Estimated by a model fitted to DFT

## ZrSiO4 (space group I41/amd), complex of a vacant Zr site and interstitial Fe
ML-predicted HSE06 results
association energy for v_Zr(-4) + Fe_i(+1) → v_Zr–Fe_i(-3): 3.39 eV

## HfO2 (space group Pca21), substitutional W on the Hf sublattice paired with a missing O atom
estimated HSE06 results
remark: shallow levels aren't counted
position of the +3/+2 level above the VBM: 3.12 eV

## bulk hexagonal BN, gallium in place of one boron atom paired with an O_N substitution
surrogate HSE06 results
binding energy with the Fermi level at the conduction band's bottom: 3.41 eV

## Co, O_Co–V_Co pair, hcp
estimated r2SCAN results
migration barrier: 0.81 eV

## SiC (space group F-43m), Ti(Si) diffusing via V(Si) carrying total charge +2, 3C
ML-estimated r2SCAN results
migration barrier: 5.8 eV

## silicon, one O atom in an interstitial position with a single Na interstitial as its nearest neighbour
ML-HSE06 results
binding energy of the neutral pair: 0.35 eV

## beta-Ga2O3 (space group C2/m), Hf_Ga substitutional defect with Ta occupying one Ga site as its nearest neighbour
estimated HSE06 results
binding energy of the complex formed via Hf_Ga(+1) + Ta_Ga(+2) → Hf_Ga–Ta_Ga(+3): -0.62 eV

## cubic BAs (space group F-43m), nearest-neighbour pair of the Se_As substitutional defect and the Si_B substitutional defect
estimated HSE06 results
E_B (neutral): 1.01 eV